Ni6Sr2As3 [P-62m] by ML-r2SCAN meta-GGA -> ρ × λ (worst axis) 47.5 ×10⁻¹⁶ Ω m²
Zn2Y3Si4 [C2/m] by ML-r2SCAN meta-GGA -> ρ × λ (worst axis) 30.4 ×10⁻¹⁶ Ω m²
Y11Pr4S22 [I-4m2] by ML-r2SCAN meta-GGA -> ρ × λ (worst axis) 564 ×10⁻¹⁶ Ω m²
Mg5Nb4Ge [P4/mmm] by ML-r2SCAN meta-GGA -> ρ × λ (worst axis) 45.3 ×10⁻¹⁶ Ω m²
Ni12Zn8La3Ca [P6/mmm] by ML-r2SCAN meta-GGA -> ρ × λ (worst axis) 25.6 ×10⁻¹⁶ Ω m²
Lu5Sc8Ni4Sn2Ge11 [C2/m] by ML-r2SCAN meta-GGA -> ρ × λ (worst axis) 74 ×10⁻¹⁶ Ω m²
Bi4Zr2PrSr2P [R3m] by ML-r2SCAN+rVV10 -> ρ × λ (worst axis) 139 ×10⁻¹⁶ Ω m²
CuPdTi2 [P4/mmm] by ML-r2SCAN meta-GGA -> ρ × λ (worst axis) 10.3 ×10⁻¹⁶ Ω m²
Bi4Sr3Ba [I-4m2] by ML-r2SCAN+rVV10 -> ρ × λ (worst axis) 129 ×10⁻¹⁶ Ω m²
IrZnBaO2 [P4/mmm] by ML-r2SCAN meta-GGA -> ρ × λ (worst axis) 94 ×10⁻¹⁶ Ω m²
Ca2Pd4NiGa3 [Pnma] by ML-r2SCAN meta-GGA -> ρ × λ (worst axis) 24.6 ×10⁻¹⁶ Ω m²
Rh7Si3 [C2/m] by ML-r2SCAN meta-GGA -> ρ × λ (worst axis) 21.8 ×10⁻¹⁶ Ω m²
Pt7MgGe2As2 [I4/mmm] by ML-r2SCAN meta-GGA -> ρ × λ (worst axis) 26.6 ×10⁻¹⁶ Ω m²
Au3PtPd12Co4Hf4 [C2/m] by ML-r2SCAN meta-GGA -> ρ × λ (worst axis) 38.4 ×10⁻¹⁶ Ω m²
Pb5Cu4 [C2/m] by ML-r2SCAN meta-GGA -> ρ × λ (worst axis) 19.4 ×10⁻¹⁶ Ω m²
GaNbPd [Pmmm] by ML-r2SCAN meta-GGA -> ρ × λ (worst axis) 17.6 ×10⁻¹⁶ Ω m²
Y2Mg7 [P-62m] by ML-r2SCAN meta-GGA -> ρ × λ (worst axis) 23.4 ×10⁻¹⁶ Ω m²
Ga5Ag2Pd13O4 [Amm2] by ML-r2SCAN meta-GGA -> ρ × λ (worst axis) 59 ×10⁻¹⁶ Ω m²
Ga2VZr2 [P4/mbm] by ML-r2SCAN meta-GGA -> ρ × λ (worst axis) 66 ×10⁻¹⁶ Ω m²
Re3RhTi2 [R-3m] by ML-r2SCAN meta-GGA -> ρ × λ (worst axis) 13.4 ×10⁻¹⁶ Ω m²
Pd7SrBa12 [R-3] by ML-r2SCAN meta-GGA -> ρ × λ (worst axis) 70 ×10⁻¹⁶ Ω m²
Zr2Ag3Ga5 [Cmc21] by ML-r2SCAN meta-GGA -> ρ × λ (worst axis) 53 ×10⁻¹⁶ Ω m²
RuGaNbMn [P-3] by ML-r2SCAN meta-GGA -> ρ × λ (worst axis) 33.4 ×10⁻¹⁶ Ω m²
Ti2SSn [Amm2] by ML-r2SCAN meta-GGA -> ρ × λ (worst axis) 24.9 ×10⁻¹⁶ Ω m²
ScSr2Ge3 [Fmmm] by ML-r2SCAN meta-GGA -> ρ × λ (worst axis) 87 ×10⁻¹⁶ Ω m²
Al5BeV6 [Amm2] by ML-r2SCAN meta-GGA -> ρ × λ (worst axis) 49.6 ×10⁻¹⁶ Ω m²
Ba2In2Bi3As3Pb4 [I4/mmm] by ML-r2SCAN+rVV10 -> ρ × λ (worst axis) 138 ×10⁻¹⁶ Ω m²
Mg14NiGa [Amm2] by ML-r2SCAN meta-GGA -> ρ × λ (worst axis) 17.4 ×10⁻¹⁶ Ω m²
Nb2PdTe6 [C2/m] by ML-r2SCAN meta-GGA -> ρ × λ (worst axis) 232 ×10⁻¹⁶ Ω m²
Ru4ZnSc [Immm] by ML-r2SCAN meta-GGA -> ρ × λ (worst axis) 19.5 ×10⁻¹⁶ Ω m²
Ru2HgSn4Ga2Cd3 [Pm] by ML-r2SCAN meta-GGA -> ρ × λ (worst axis) 46.3 ×10⁻¹⁶ Ω m²
Ge5Mg2Zn [Pbam] by ML-r2SCAN meta-GGA -> ρ × λ (worst axis) 25.3 ×10⁻¹⁶ Ω m²